Estimated by a model fitted to DFT

film of NbIr3 (110) on Ge (100); ML-predicted r²SCAN+rVV10 (remark: this method failed a lab check: work of separation); interface separation energy 3.63 J/m2